| Crystal | Symmetry | Theory | Remark | Minimum lattice thermal conductivity [W/(m K)] |
|---|---|---|---|---|
| silver nickel scandium fluoride (AgNiScF6) | P-31c | ML-DFT (r2SCAN) | - | 0.761 |
| hafnium nickel silicide (HfNiSi3) | Cmmm | ML-DFT (r2SCAN) | probably metallic, and in good metals electrons carry most of the heat | 1.28 |
| cobalt gold silicide (CoAuSi4) | C2/m | ML-DFT (r2SCAN) | probably metallic, and in good metals electrons carry most of the heat | 1.05 |
| lanthanum erbium sulfide (LaErS3) | P2_1/m | ML-DFT (r2SCAN) | - | 0.676 |
| Ba-Mg-Ir compound BaMg6Ir | C2/c | ML-DFT (r2SCAN) | probably metallic, and in good metals electrons carry most of the heat | 0.525 |
| cubic K2Sn2O3 | - | ML-DFT (r2SCAN) | - | 0.598 |
| aluminum indium oxide (Al6In2O) | Fm-3m | ML-DFT (r2SCAN) | probably metallic, and in good metals electrons carry most of the heat | 0.727 |
| germanium(II) selenide | R-3m | ML-r2SCAN+rVV10 | - | 0.503 |
| chromium rhodium platinum oxide (CrRhPtO6) | Immm | ML-r2SCAN+U | probably metallic, and in good metals electrons carry most of the heat | 1.65 |
| HoCoAl2 | Cmcm | ML-DFT (r2SCAN) | probably metallic, and in good metals electrons carry most of the heat | 0.88 |
| Ca2CoSClO2 | P-1 | ML-r2SCAN+U | - | 0.91 |
| MgZn(AsO4)(OH) | Pnma | ML-DFT (r2SCAN) | - | 1.45 |
| ordered Sc2CrSi4.5Ge1.5Ni3 | P6/mmm | ML-DFT (r2SCAN) | probably metallic, and in good metals electrons carry most of the heat | 1.39 |
| strontium silicide (SrSi23) | Pm-3n | ML-DFT (r2SCAN) | - | 1.32 |
| Zr-Tc-Pd compound Zr3Tc2Pd | P-3m1 | ML-DFT (r2SCAN) | probably metallic, and in good metals electrons carry most of the heat | 0.89 |
| silver tantalum vanadium sulfide (Ag15Ta2V3S20) | P-42m | ML-r2SCAN+rVV10 | - | 0.373 |